Rough figures, taken from calculations and perturbed at random

{"formula": "corundum (Al2O3)", "case": "Si_Al-N_O complex", "xc": "approximate HSE06", "(3+/2+) thermodynamic transition level above the valence band edge [eV]": 0.47}
{"formula": "ordered Hf0.5Zr0.5O2", "sg": "Pc", "case": "O_i-W_Hf complex, alloy in an ordered configuration", "xc": "approximate HSE06", "remark": "W_Hf–O_i(-5) may not be converged; some electrons of W_Hf–O_i(-5) may be the host's own; W_Hf–O_i(-6) may not be converged; some electrons of W_Hf–O_i(-6) may be the host's own", "(5-/6-) thermodynamic transition level above the valence band edge [eV]": 4.84}
{"formula": "β-Ga2O3", "sg": "C2/m", "case": "In_Ga-Be_Ga complex", "xc": "approximate HSE06", "(0/-) thermodynamic transition level above the valence band edge [eV]": 0.93}
{"formula": "HfO2", "sg": "Pca21", "case": "v_O-v_Hf complex", "xc": "approximate HSE06", "remark": "v_Hf–v_O(-4) may not be converged; v_Hf–v_O(-6) may not be converged", "(4-/6-) thermodynamic transition level above the valence band edge [eV]": 5.44}
{"formula": "alpha-quartz SiO2", "sg": "P3221", "case": "Zr on Si's site next to interstitial O", "xc": "approximate HSE06", "(0/-) thermodynamic transition level above the valence band edge [eV]": 3.33}
{"formula": "3C-SiC", "sg": "F-43m", "case": "B on Si's site next to B on Si's site", "xc": "approximate HSE06", "(-/2-) thermodynamic transition level above the valence band edge [eV]": 1.06}
{"formula": "h-BN", "sg": "P63/mmc", "case": "v_B-Mg_B complex", "xc": "approximate HSE06", "remark": "Mg_B–v_B(+1) can rearrange into a lower defect; Mg_B–v_B(0) can rearrange into a lower defect; Mg_B–v_B(0) has rearranged away from the named sites; Mg_B–v_B can rearrange into a lower defect", "(+/0) thermodynamic transition level above the valence band edge [eV]": 0.58}
{"formula": "InGaZnO4", "sg": "P2/m", "case": "interstitial F next to interstitial H, an ordered alloy", "xc": "approximate HSE06", "(+/0) thermodynamic transition level above the valence band edge [eV]": 0.61}
{"formula": "wurtzite AlN", "case": "v_Al-Be_Al complex", "xc": "approximate HSE06", "remark": "Be_Al–v_Al can rearrange into a lower defect", "(0/-) thermodynamic transition level above the valence band edge [eV]": 1.34}
{"formula": "diamond cubic Si", "sg": "Fd-3m", "case": "v_Si-Ge_Si complex", "xc": "approximate HSE06", "remark": "the host may rearrange around Ge_Si–v_Si(-2)", "(-/2-) thermodynamic transition level above the valence band edge [eV]": 1.02}